# Properties predicted by machine learning for real and hypothetical materials (not calculations)

Q: What does ML-hybrid DFT (HSE06) give for Ca3SnTe4 (Pbam, No. 55)?
A: The estimated bandgap energy is 1.41 eV.